Predictions of a model fitted to DFT for materials that may not exist

Task: estimate the ML-DFT-r2SCAN result for a (310) slab of Sr5Te3O14 (Cmce) (from the bulk band edges).
Answer: ionisation energy 6.2 eV

Task: estimate the ML-DFT-r2SCAN result for a (100) slab of Mg(N3)2 (magnesium azide) (C2) (from the bulk band edges).
Answer: ionisation energy 7.4 eV

Q: What does ML-DFT-r2SCAN give for a (001) slab of C12H14N4O6Zn (P-1) (from the bulk band edges)?
A: The ionisation energy is 6.1 eV.

Q: What does ML-DFT-HSE06 give for the (0001) surface of SrPdF6 (R-3) (from the bulk band edges)?
A: The ionisation energy is 11.0 eV.

Q: What does ML-r²SCAN+rVV10 give for a (100) slab of ordered Ga0.75Al0.25Sb (P-43m) (from the bulk band edges)?
A: The ionisation energy is 4.6 eV.

Task: estimate the ML-r²SCAN+rVV10 result for a (103) slab of BiInS3 (Pnma) (from the bulk band edges).
Answer: ionisation energy 6.4 eV

Q: What does ML-DFT-HSE06 give for the (11-22) surface of SrPtF6 (P-31c) (from the bulk band edges)?
A: The ionisation energy is 9.3 eV.

Q: What does ML-DFT-HSE06 give for the (210) surface of BaSe (Fm-3m) (from the bulk band edges)?
A: The ionisation energy is 4.9 eV.

Q: What does ML-DFT-HSE06 give for a (102) slab of K2LiAlF6 (P21/c) (from the bulk band edges)?
A: The ionisation energy is 9.4 eV.

Task: estimate the ML-DFT-r2SCAN result for a (201) slab of Bi3ScO6 (Ia-3) (from the bulk band edges).
Answer: ionisation energy 5.0 eV

Q: What does ML-DFT-HSE06 give for a (0001) slab of Ba2MgH6 (P-3m1) (from the bulk band edges)?
A: The ionisation energy is 4.0 eV.

Task: estimate the ML-DFT-HSE06 result for a (10-12) slab of CaBeO2 (P3121) (from the bulk band edges).
Answer: ionisation energy 6.6 eV